amorphous Si0.54Zn0.37B0.09O1.58 | ML-r2SCAN+rVV10 (remark: a learned potential made the glass) | formation energy: -2.51 eV/atom
Si(111)/Er5Si3 interface, with segregated Ge | ML-r2SCAN with HSE06 band edges (remark: this method failed a lab check; 4f levels left out) | Schottky barrier height for electrons: 0.29 eV
Pd3P2S8 (space group P-3m1), Nd incorporated on the Pd sublattice | ML-DD-RSH-CAM (remark: further charges may be stable; 4f levels left out) | (+/0) level relative to the valence band maximum: 2.43 eV
Ag3Y15As2S7 (space group Cmcm) | ML-r2SCAN | rigidity modulus: 41.1 GPa
Ir2Hf2Sb (space group Immm) | ML-LDA | compression modulus: 194 GPa
1L-α-In2Se3 (tetrahedral In down)/Ni(100) | ML-r2SCAN+rVV10 | unrelaxed work of adhesion: 3.63 J/m2
Mn3O4 (space group Pbam), (100) surface plane, from the bulk band edges | ML-r2SCAN | E_vac − E_VBM: 4.89 eV
BaP10 (space group Cmc2_1), O incorporated on the P sublattice | ML-r2SCAN with HSE06 band edges (remark: further charges may be stable) | (0/-) level relative to the valence band maximum: 1.14 eV
Pd8YSrB2 (space group P6/mmm) | ML-r2SCAN | plasma frequency: 3.79 eV
In4S4 (space group C2/c) | ML-r2SCAN+D4 | rigidity modulus: 17.5 GPa
Imm2 SrSi6N8(100) on a R-3c Fe2O3(10-11) substrate | ML-r2SCAN+rVV10 (remark: this method failed a lab check) | ideal work of separation (W_sep): 2.82 J/m2
AgAuP3 (space group C2/m) | ML-HSE06+D3 | predicted band gap Eg: 0.62 eV